Machine-learning estimates, not calculations

Formula & Method & Work of separation [J/m²] \\
\hline
MgGeN2(010)/Ga2AsP(100) [zincblende (110)] junction & ML-estimated r2SCAN+rVV10 & 1.48 \\
CuRhO2(01-12)/NbFeSb(110) junction & ML-estimated r2SCAN+rVV10 & 2.81 \\